Surrogate-model predictions

surrogate r2SCAN+rVV10 gives cubic Rb2S(110) grown on orthorhombic Sc2S3(001) a work per unit area to separate the interface into two free surfaces of 0.78 J m-2.
surrogate r2SCAN+rVV10 predicts that rhombohedral PdCoO2(01-12) grown on monoclinic Co2Al9(101) has a work per unit area to separate the interface into two free surfaces of 2.85 J m-2.
surrogate r2SCAN+rVV10 predicts that P63/mmc Co(0001) on P63mc MgTe(10-10) (remark: this method failed a lab check: work of separation) has a work per unit area to separate the interface into two free surfaces of 1.12 J m-2.
surrogate r2SCAN+rVV10 predicts that Fm-3m CaO(100) on Pca21 CoAsS(010) has a work per unit area to separate the interface into two free surfaces of 0.55 J m-2.
surrogate r2SCAN+rVV10 gives cubic AlAs(100) grown on rock-salt KF(100) a work per unit area to separate the interface into two free surfaces of 0.58 J m-2.
surrogate r2SCAN+rVV10 gives P63/mmc Re(0001) on Cmcm ScGe(010) a work per unit area to separate the interface into two free surfaces of 3.07 J m-2.
surrogate r2SCAN+rVV10 predicts that α-Pt2Si(101) grown on orthorhombic SrGd2O4(100) (remark: this method failed a lab check: work of separation) has a work per unit area to separate the interface into two free surfaces of 0.95 J m-2.
surrogate r2SCAN+rVV10 gives orthorhombic Ag3Sn(100) grown on cubic LaZn(111) a work per unit area to separate the interface into two free surfaces of 1.84 J m-2.
surrogate r2SCAN+rVV10 gives cubic RhSi(110) grown on cubic K2Se(110) (remark: this method failed a lab check: work of separation) a work per unit area to separate the interface into two free surfaces of 0.87 J m-2.
surrogate r2SCAN+rVV10 gives Fd-3m YPt2(110) on Pm-3n Nb3Pt(100) a work per unit area to separate the interface into two free surfaces of 4.1 J m-2.
surrogate r2SCAN+rVV10 gives rhombohedral ZnGeO3(0001) grown on trigonal Ge2As2Te5(0001) a work per unit area to separate the interface into two free surfaces of 0.57 J m-2.
surrogate r2SCAN+rVV10 gives β′-TaRu(110) grown on antifluorite Ir2P(110) a work per unit area to separate the interface into two free surfaces of 5.13 J m-2.
surrogate r2SCAN+rVV10 gives P63mc MoN(10-11) on P63/mmc MnAs(10-10) a work per unit area to separate the interface into two free surfaces of 1.91 J m-2.
surrogate r2SCAN+rVV10 gives cubic LaZn(110) grown on rock-salt HoS(100) a work per unit area to separate the interface into two free surfaces of 1.36 J m-2.
surrogate r2SCAN+rVV10 predicts that I41/amd Sn(101) on Fm-3m Al(110) has a work per unit area to separate the interface into two free surfaces of 1.25 J m-2.
surrogate r2SCAN+rVV10 predicts that Pm-3m YAg(110) on I-43d Sc4C3(110) (remark: this method failed a lab check: work of separation) has a work per unit area to separate the interface into two free surfaces of 2.63 J m-2.